Estimated by a model fitted to DFT

Compound; Method; Remark; Result
Zr(0001) coating on Ti-terminated Ti5Si3(10−11); ML-estimated r2SCAN+rVV10; this method has passed no lab check, and failed one on pairs that react; interface separation energy 3.65 J m-2
orthorhombic RuSb2(010) with a B2 ErMg(110) overlayer; ML-estimated r2SCAN+rVV10; this method failed a lab check: work of separation; work of separation per unit area 2.41 J m-2
orthorhombic Y4C5(010) with a tetragonal TiAl3(101) overlayer; ML-estimated r2SCAN+rVV10; -; work of separation per unit area 2.7 J m-2
Ca(111) coating on Na2O(110); ML-estimated r2SCAN+rVV10; this method failed a lab check: a work of adhesion's change between two substrates; interface separation energy 1.05 J m-2